Li(110) on VTc(100)
functional: ML-r2SCAN+rVV10
remark: this method failed a lab check
work of separation: 2.4 J/m2

VH$_2$(110) on Er$_2$O$_2$Se(0001)
functional: ML-r2SCAN+rVV10
remark: this method failed a lab check
work of separation: 1.4 J/m2

Ti$_5$Si$_3$(0001) on NiSi$_2$(111)
functional: ML-r2SCAN+rVV10
remark: this method failed a lab check
work of separation: 3.2 J/m2

TaB$_2$(10$\bar{1}$2) on Ge$_2$Sb$_2$Te$_5$(0001)
functional: ML-r2SCAN+rVV10
remark: this method failed a lab check
work of separation: 1.7 J/m2

Pm-3m TbMg(100) on Pnnm CaCl2(110), fit 3
functional: ML-r2SCAN+rVV10
remark: this method failed a lab check
work of separation: 0.6 J/m2

I4/m Zr5Te4(100) on F-43m GaSb(111)A
functional: ML-r2SCAN+rVV10
remark: this method failed a lab check
work of separation: 0.7 J/m2

CsBr(110) on Se(10$\bar{1}$0)
functional: ML-r2SCAN+rVV10
remark: this method failed a lab check
work of separation: 0.2 J/m2

Nb$_2$B$_3$(010) on SrCaGe(100)
functional: ML-r2SCAN+rVV10
remark: this method failed a lab check
work of separation: 1.6 J/m2

HfS$_3$(001) on cubic CuI(110)
functional: ML-r2SCAN+rVV10
remark: this method failed a lab check
work of separation: 0.2 J/m2

MnS$_2$(110) (P4$_2$/mnm) on TlCl(100)
functional: ML-r2SCAN+rVV10
remark: this method failed a lab check
work of separation: 0.3 J/m2

TaN(10$\bar{1}$0) (P$\bar{6}$2m) on Ge(110)
functional: ML-r2SCAN+rVV10
remark: this method failed a lab check
work of separation: 2.8 J/m2

Nb$_2$B$_3$(010) on CaMg$_2$As$_2$(0001)
functional: ML-r2SCAN+rVV10
remark: this method failed a lab check
work of separation: 1.9 J/m2

CaTiO$_3$(001) on InSb(110)
functional: ML-r2SCAN+rVV10
remark: this method failed a lab check
work of separation: 0.5 J/m2

Ag(100) on BaZrO$_3$(100)
functional: ML-r2SCAN+rVV10
remark: this method failed a lab check
work of separation: 1.0 J/m2

R-3m RbLaS₂ (10-14) covered by Fm-3m CaO (100)
functional: ML-r2SCAN+rVV10
remark: this method failed a lab check
work of separation: 0.6 J/m2

Pnma LaLuO3(100) on Fm-3m ThP(100)
functional: ML-r2SCAN+rVV10
remark: this method failed a lab check
work of separation: 1.5 J/m2

MgTe$_2$O$_5$(010) on ZnO(11$\bar{2}$0)
functional: ML-r2SCAN+rVV10
remark: this method failed a lab check
work of separation: 1.1 J/m2

AuSn$_4$(110) on SiGe(110)
functional: ML-r2SCAN+rVV10
remark: this method failed a lab check
work of separation: 1.5 J/m2

tetragonal BaTiO$_3$(100) on Te(10$\bar{1}$0)
functional: ML-r2SCAN+rVV10
remark: this method failed a lab check
work of separation: 0.4 J/m2

NbGe$_2$(10$\bar{1}$1) on Ru(0001), lattice match 4
functional: ML-r2SCAN+rVV10
remark: this method failed a lab check
work of separation: 3.9 J/m2

As$_2$O$_5$(100) on Bi$_2$O$_2$Te(112)
functional: ML-r2SCAN+rVV10
remark: this method failed a lab check
work of separation: 1.1 J/m2

InAs(110) on W$_2$C(010)
functional: ML-r2SCAN+rVV10
remark: this method failed a lab check
work of separation: 2.4 J/m2

AlInP$_2$(100) [zincblende (110)] on AlSb(111)A, lattice match 4
functional: ML-r2SCAN+rVV10
remark: this method failed a lab check
work of separation: 1.1 J/m2

P-62m NaO(0001) on R-3m Bi3Se4(0001)
functional: ML-r2SCAN+rVV10
remark: this method failed a lab check
work of separation: 0.5 J/m2